Machine-learning estimates, not calculations

| Crystal | Space group | System | Method | Remark | Result |
|---|---|---|---|---|---|
| alpha-CaF2 | - | (Lu_Ca + Y_Ca) complex | ML-predicted HSE06 hybrid DFT | shallow levels aren't counted | (2+/0) thermodynamic transition level above the valence band edge 8.19 eV |
| 2H-WS2 | P63/mmc | (C_S + Na_W) complex | ML-estimated HSE06 hybrid DFT | shallow levels aren't counted | (2-/3-) thermodynamic transition level above the valence band edge 1.21 eV |